Estimates from a network trained on simulations for possibly hypothetical materials (not simulated directly)

We ran ML-r2SCAN on C11H6ClO3P (space group P-1, no. 2) and found that its optical reflectivity at photon energies below Eg is 0.07.
We ran ML-r2SCAN on HfCaLi4Ge2O10 (space group C2, no. 5) and found that its optical reflectivity at photon energies below Eg is 0.08.
When GaCa2O3Br (space group P312, no. 149) is calculated with ML-r²SCAN+U+rVV10 and HSE06, the optical reflectivity at photon energies below Eg is 0.08.
We ran ML-r²SCAN and HSE06 on PdMg3Tl2O8 (space group R-3m, no. 166) and found that its optical reflectivity at photon energies below Eg is 0.14.
When Zr4S5N2 (space group I4cm, no. 108) is calculated with ML-HSE06, the optical reflectivity at photon energies below Eg is 0.24.
We ran ML-r²SCAN+U and HSE06 on IrBiF6 (space group R-3, no. 148) and found that its optical reflectivity at photon energies below Eg is 0.067.
When AgFeS2O8 (space group R-3, no. 148) is calculated with ML-HSE06, the optical reflectivity at photon energies below Eg is 0.08.
We ran ML-r²SCAN+U and HSE06 on K4U3PuO12 (space group Im-3m) and found that its optical reflectivity at photon energies below Eg is 0.11.
We ran ML-r²SCAN+U and HSE06 on CrTa3As6O24 (space group R3, no. 146) and found that its optical reflectivity at photon energies below Eg is 0.08.
When Ni4MnO5 (space group R-3m) is calculated with ML-HSE06, the optical reflectivity at photon energies below Eg is 0.15.
We ran ML-HSE06 on AlMnSr2Se5 (space group P1, no. 1) and found that its optical reflectivity at photon energies below Eg is 0.21.
We ran ML-HSE06 on InLaBaSiO6 (space group F-43m, no. 216) and found that its optical reflectivity at photon energies below Eg is 0.12.
We ran ML-HSE06 on VLiF6 (space group C2/m, no. 12) and found that its optical reflectivity at photon energies below Eg is 0.045.
We ran ML-r2SCAN on In2Sr4S5 (space group R-3m, no. 166) and found that its optical reflectivity at photon energies below Eg is 0.17.
When SrCa2WN4 (space group Pmn21) is calculated with ML-HSE06, the optical reflectivity at photon energies below Eg is 0.13.
When Ga4ScSr6N9 (space group P2/c, no. 13) is calculated with ML-r2SCAN, the optical reflectivity at photon energies below Eg is 0.17.
We ran ML-HSE06 on Al2MgTe2S2 (space group C2, no. 5) and found that its optical reflectivity at photon energies below Eg is 0.16.
We ran ML-r2SCAN on SnCd2GeAs4 (space group I-4, no. 82) and found that its optical reflectivity at photon energies below Eg is 0.35.
When Na2TaSbN4 (space group Cm) is calculated with ML-r2SCAN, the optical reflectivity at photon energies below Eg is 0.15.
When C12H8Br2CuN2O5 (space group P-1) is calculated with ML-r2SCAN, the optical reflectivity at photon energies below Eg is 0.08.
We ran ML-r²SCAN and PBEsol+U on Cu4MgSi2Se7 (space group P-1) and found that its optical reflectivity at photon energies below Eg is 0.25.
We ran ML-HSE06 on Cs3Zn2Br9 (space group P63/mmc) and found that its optical reflectivity at photon energies below Eg is 0.09.
We ran ML-HSE06 on SnCaNaON (space group R3m, no. 160) and found that its optical reflectivity at photon energies below Eg is 0.16.
We ran ML-r2SCAN on PdBi2BaO6 (space group R3, no. 146) and found that its optical reflectivity at photon energies below Eg is 0.22.
We ran ML-HSE06 on copper tantalum nitride (space group R-3m, no. 166) and found that its optical reflectivity at photon energies below Eg is 0.28.
When dilithium cuprate (space group Immm, no. 71) is calculated with ML-HSE06, the optical reflectivity at photon energies below Eg is 0.09.
When WMnNi2O6 (space group Fm-3m, no. 225) is calculated with ML-HSE06, the optical reflectivity at photon energies below Eg is 0.15.
We ran ML-HSE06 on ZnB2Te3S (space group P1, no. 1) and found that its optical reflectivity at photon energies below Eg is 0.23.
When MoLi2Te3 (space group P6_3/mmc, no. 194) is calculated with ML-r2SCAN, the optical reflectivity at photon energies below Eg is 0.35.
We ran ML-HSE06 on strontium yttrium niobate (space group P2_1/c, no. 14) and found that its optical reflectivity at photon energies below Eg is 0.11.
We ran ML-HSE06 on WFr2Cl6 (space group Fm-3m, no. 225) and found that its optical reflectivity at photon energies below Eg is 0.07.
When CdCu2GeSeTe3 (space group Cm, no. 8) is calculated with ML-r2SCAN, the optical reflectivity at photon energies below Eg is 0.33.